Machine-learning estimates, not calculations

With ML-predicted r²SCAN+rVV10, we obtain for a tetragonal Ni2B(211)/trigonal CaZn2P2(10-11) junction (remark: this method failed a lab check: work of separation) an interface separation energy of 1.7 J/m².
With ML-predicted r²SCAN+rVV10, we obtain for Pm-3m MgAu(110) on R3m MoS2(0001) (remark: this method failed a lab check: work of separation) an interface separation energy of 0.62 J/m².
With ML-predicted r²SCAN+rVV10, we obtain for a hexagonal Pd2Ge(10-10)/orthorhombic Ba2ZnBi2(011) junction (remark: this method failed a lab check: work of separation) an interface separation energy of 1.76 J/m².
Calculations on Ca(111) on TaB(111) (CrB structure) with ML-predicted r²SCAN+rVV10 (remark: this method has passed no lab check, and failed one on pairs that react) yield a work of interfacial separation per unit area of 2.41 J/m².
With ML-predicted r²SCAN+rVV10, we obtain for a face-centered cubic Pt(111)/tetragonal Zr3GeO8(001) junction (remark: this method failed a lab check: work of separation) an interface separation energy of 1.21 J/m².
With ML-predicted r²SCAN+rVV10, we obtain for a tetragonal FePt(001)/rutile-type RuO2(110) junction an interface separation energy of 3.33 J/m².
With ML-predicted r²SCAN+rVV10, we obtain for a tetragonal TiAl3(101)/cubic InSb(100) junction (remark: this method failed a lab check: work of separation) an interface separation energy of 1.95 J/m².
With ML-predicted r²SCAN+rVV10, we obtain for a body-centered cubic Li(100)/tetragonal CoSn2(110) junction an interface separation energy of 1.91 J/m².
Calculations on a cubic HoTl(100)/tetragonal Ti5Se4(110) junction with ML-predicted r²SCAN+rVV10 yield an interface separation energy of 1.82 J/m².
With ML-predicted r²SCAN+rVV10, we obtain for a hexagonal Nb3S4(10-10)/monoclinic Nb2Se(100) junction an interface separation energy of 2.21 J/m².
Calculations on a hexagonal Zr(0001)/D03 Fe3Si(100) junction with ML-predicted r²SCAN+rVV10 yield an interface separation energy of 4.06 J/m².
Calculations on a tetragonal V3B2(100)/half-Heusler TaRuSb(110) junction with ML-predicted r²SCAN+rVV10 (remark: this method failed a lab check: work of separation) yield an interface separation energy of 3.88 J/m².
With ML-predicted r²SCAN+rVV10, we obtain for Pnma Ni2Si(001) on P4/mmm MnPt(110) an interface separation energy of 3.75 J/m².
Calculations on a monoclinic CoGe(100)/cubic Ta3Al2C(110) junction with ML-predicted r²SCAN+rVV10 yield an interface separation energy of 4.08 J/m².
Calculations on Mg(0001) on LiCl(001) (rock salt structure) with ML-predicted r²SCAN+rVV10 (remark: this method failed a lab check: a work of adhesion's change between two substrates) yield a work of interfacial separation per unit area of 0.19 J/m².
With ML-predicted r²SCAN+rVV10, we obtain for a Cu3Au(111) coating on rock salt-structured TiN(110) (remark: this method has passed no lab check, and failed one on pairs that react) a work of interfacial separation per unit area of 2.57 J/m².